Within ML-r2SCAN, a-ZrO2 with a largely disordered Pd3Ti metal gate (remark: a learned potential made the glass; this method failed a lab check) is found to have an effective work function of 4.09 eV. Within ML-r2SCAN, a-SiO2 with a largely disordered BeSc metal gate (remark: a learned potential made the glass; this method failed a lab check) is found to have an effective work function of 3.26 eV. a-ZrO2 with a crystalline TiTc metal gate, with 2 O/nm² at the interface was studied in ML-r2SCAN (remark: a learned potential made the glass; this method failed a lab check), where its effective work function equals 3.81 eV. LaZr on amorphous Al2O3 with 7 O/nm² between them was studied in ML-r2SCAN (remark: a learned potential made the glass; this method failed a lab check), where its effective work function equals 3.17 eV. crystalline MoZrN2 on amorphous HfO2 was studied in ML-r2SCAN (remark: a learned potential made the glass; this method failed a lab check), where its effective work function equals 3.62 eV. Within ML-r2SCAN, TiZn on amorphous HfO2 with 2 O/nm² between them (remark: a learned potential made the glass; this method failed a lab check) is found to have an effective work function of 3.78 eV. a-ZrO2 with a Pd3Tc metal gate was studied in ML-r2SCAN (remark: a learned potential made the glass; this method failed a lab check), where its effective work function equals 4.63 eV. Within ML-r2SCAN, a-ZrO2 with a Bi3Fe metal gate (remark: a learned potential made the glass; this method failed a lab check) is found to have an effective work function of 4.36 eV.